Estimates, from a fitted model

Table. ML-estimated energy gap [eV].
Cr0.06B0.94N: 3.98
CdSe0.29Te0.71: 1.40
Sn0.12Pb0.88Se0.9S0.1: 0.16
CdTeO4 (cadmium tellurate): 3.07
Ba6Li2EuGe5S18: 2.24
Cd0.33Hg0.67Te: 0.23
Ge0.03TePb0.97: 0.30
La8Bi2Se15: 0.96
Na4TiW4S16: 1.67
CsTiS2: 1.41
RbCuSbSe3: 1.14
Y2VGdO6: 2.14
AgGa0.17In0.83Se2: 1.37
Ge0.03Sr0.97Se: 3.74
La2ZrSe5: 1.08
CaPd(IO3)4: 1.94
AsAg(IO4)2: 3.16
Ga6SnTe10: 1.12
La0.95Ti0.05SbS2Br2: 2.11
In0.8Cu1.2Se2.1: 0.90
K8LiH2Br7O11: 4.35
B6Se0.98S0.02: 3.40
Ca3Al2Se6 (C2/c): 3.03
K0.75Cs0.25Zn2BCl2O3: 6.30
Ge0.51Sn0.49Sb2Te4: 0.38
C6H2O2BrIF2: 2.66
ordered AgGa0.5Al0.5S2: 3.00
CoSbO4: 1.94
CsLi0.1W1.9O6: 3.31
CaZrO1.06S1.94: 2.68
Mn2TeSO7: 4.12
Tb4InBiS9: 1.83